compound; space group; system; method; remark; result
Sn3Se3S; P21/m; (001) surface; ML-DFT-r2SCAN; -; ionization energy 5.1 eV
a-SiO2/a-HfO2 interface with Sc–Pb oxide interlayer (cation ratio 75:25); -; -; ML-DFT-r2SCAN; "a learned potential made the glass; this method failed a lab check; the HfO2 is largely crystalline"; threshold shift -0.34 V
LiScZnCo2Rh3; P31m; (10-11) slab; ML-r2SCAN+rVV10; -; work function 3.8 eV
a-SiO2/a-HfO2 interface with Ra–Dy oxide interlayer (cation ratio 75:25); -; -; ML-DFT-r2SCAN; "a learned potential made the glass; this method failed a lab check; the HfO2 is largely crystalline"; threshold shift -0.94 V